# Surrogate-model predictions for real and hypothetical materials

ML-r2SCAN+rVV10 with HSE06 band edges predicts that the cubic CsCl(110)/cubic GaAs(110) interface has a CBO (CsCl relative to GaAs) of 2.7 eV.